Within ML-r2SCAN+rVV10, hexagonal KAs4O6Br (space group P6/mmm) (at a temperature of 300 K) is found to have a k_L (no isotope scattering) of 4 W/(m·K). Within ML-HSE06+D3, rhombohedral ordered Hg0.5Zn0.5Te0.5S0.5 (space group R3m) is found to have a formation energy from the elements of -0.4 eV/atom. The (001) surface of ScCu3 (space group Cmcm) was studied in ML-RPBE, where its ΔE_CO* (RPBE) equals -1.2 eV. hexagonal NaTi6C4 (space group P6/mmm) was studied in ML-DFT-r2SCAN, where its formation energy from the elements equals -0.7 eV/atom.